ML-r²SCAN+rVV10 with HSE06 band edges predicts that Rh(100) (Fm-3m) on top of ZnS(110) (F-43m), lattice match 2 (remark: this method failed a lab check) has a barrier height Φ_Bn of 1.26 eV. ML-r²SCAN+rVV10 with HSE06 band edges predicts that P6/mmm SrAg5(0001) on R-3m AgInO2(01-12) (remark: this method failed a lab check) has a barrier height Φ_Bn of -0.06 eV. ML-r²SCAN+rVV10 with HSE06 band edges gives Hf(0001) (P63/mmc) on top of BN(110) (F-43m) (remark: this method failed a lab check) a barrier height Φ_Bn of 3.08 eV. ML-r²SCAN+rVV10 with HSE06 band edges gives ZrB12(110) (Fm-3m) on top of Bi2GeO5(100) (Cmc21) (remark: this method failed a lab check) a barrier height Φ_Bn of 0.83 eV. ML-r²SCAN+rVV10 with HSE06 band edges gives YSi2(001) (I41/amd) on top of Ba2SnO4(001) (I4/mmm) (remark: this method failed a lab check) a barrier height Φ_Bn of 0.73 eV. ML-r²SCAN+rVV10 with HSE06 band edges gives YAg(100) (Pm-3m) on top of Ba2SnO4(001) (I4/mmm) (remark: this method failed a lab check) a barrier height Φ_Bn of 0.26 eV. ML-r²SCAN+rVV10 with HSE06 band edges gives TiN(100) (Fm-3m) on top of Ge(111) (Fd-3m) (remark: this method failed a lab check) a barrier height Φ_Bn of 0.89 eV. ML-r²SCAN+rVV10 with HSE06 band edges predicts that MoC(10-10) (P-6m2) on top of BP(110) (F-43m), lattice match 2 (remark: this method failed a lab check) has a barrier height Φ_Bn of 0.97 eV. ML-r²SCAN+rVV10 with HSE06 band edges gives SrPd2(100) (Fd-3m) on top of MgV2O6(201) (C2/m) (remark: this method failed a lab check) a barrier height Φ_Bn of 0.47 eV. ML-r²SCAN+rVV10 with HSE06 band edges predicts that Sn(101) (I41/amd) on top of BP(110) (F-43m) (remark: this method failed a lab check) has a barrier height Φ_Bn of 1.41 eV. ML-r²SCAN+rVV10 with HSE06 band edges gives Fm-3m Pt(100) on P-3m1 HfSe2(0001) (remark: this method failed a lab check) a barrier height Φ_Bn of 0.27 eV. ML-r²SCAN+rVV10 with HSE06 band edges predicts that HfSiS(001) (P4/nmm) on top of BaSnO3(110) (Pm-3m), lattice match 3 (remark: this method failed a lab check) has a barrier height Φ_Bn of -0.52 eV.